- Lu3TiC4 [Pm-3m], neutral C vacancy, C-rich: ML-r²SCAN defect formation energy -0.58 eV
- ZrAuZn [P-6m2], neutral Zn vacancy, Zn-rich: ML-r²SCAN defect formation energy 1.64 eV
- SrCuGe [Pnma], neutral missing Cu atom (v$_{\mathrm{Cu}}$), Cu-rich: ML-r²SCAN defect formation energy 0.67 eV
- ordered Rb$_{0.5}$K$_{1.5}$S [P$\bar{4}$m2], neutral missing K atom (v$_{\mathrm{K}}$), K-rich: ML-r²SCAN+rVV10 defect formation energy 2.78 eV
- Cu2BiPdRuO6 [P4mm], neutral O vacancy, O-rich: ML-r²SCAN defect formation energy 2.64 eV
- RbPO$_{2}$ [Cm], neutral missing P atom (v$_{\mathrm{P}}$), P-rich: ML-r²SCAN defect formation energy 3.01 eV
- Be$_{4}$P$_{2}$Te [I$\bar{4}$m2], neutral missing Te atom (v$_{\mathrm{Te}}$), Te-rich: ML-r²SCAN+rVV10 defect formation energy 3.55 eV
- WO3 [R-3c], neutral W vacancy, W-rich: ML-r²SCAN defect formation energy 13.60 eV